compound; symmetry; theory; result
CdCs2O4Ti; Pca21, #29; ML-r2SCAN+U; estimated energy gap 3.68 eV
F8Hg2Rh; P-1, #2; ML-r²SCAN; high-frequency relative permittivity 3.69
Ag9GaMg12Pd2; P321, #150; ML-PBEsol; resistivity ρ at 300 K 6.7 μΩ-cm
Cd2WTeO8; I-4; ML-r²SCAN; bulk modulus B 114 GPa